Calculated results with some random noise added

According to approximate HSE06, N on O's site next to Sc on Hf's site in HfZrO4 (Pc) (an ordered alloy) has a pairing energy (neutral pair from neutral constituents, energy released on pairing) of 1.57 eV.